These calculated values have been blurred a little, so none is exact

approximate HSE06 gives Ta replacing a Zr atom next to an extra, interstitial H atom in monoclinic ZrO2 a binding energy, neutral complex from neutral partners of 2.22 eV.